ML-r²SCAN predicts that LaCr3O6 in P42/mnm has a G of 92 GPa.
ML-r2SCAN with HSE06's shift gives (ZrO2)0.576(Al2O3)0.176(HfO2)0.247 glass (remark: a learned potential made the glass; this method failed a lab check) a predicted Tauc-plot optical bandgap of 5.30 eV.